Estimates, from a fitted model

For each compound: ML-estimated heat of formation [eV/atom]; ML-estimated mean atomic volume [Å³]; ML-estimated bulk modulus [gigapascals]; ML-estimated θ_D [K]; ML-estimated melting point T_m [K]
SiW2: -0.16, 14.3, 293, 403, 2520
FeAg₂GeSe₄: -0.29, 24, 52, 190, 960
KBrO2F2: -1.14, 17.4, 16.5, 211, 485
BaPd3: -0.49, 19.8, 91, 218, 1535
CaZn(CO₃)₂: -2.10, 10.6, 98, 513, 1248
Hf₀.₂₈Sc₀.₇₂Zn₂: -0.41, 17.0, 92, 335, 1394
Hf₀.₁₅Ta₀.₈₅C₀.₉₉₆: -0.79, 11.1, 328, 586, 3879
Rb₂LiScCl₆: -2.37, 26, 22.4, 238, 932